{"compound": "Th4Ti4ReBC6", "space_group": "R3m", "method": "ML-DFT-r2SCAN", "B0 [GPa]": 162}
{"compound": "ErRbO2", "space_group": "No. 82", "method": "ML-DFT-r2SCAN", "B0 [GPa]": 45}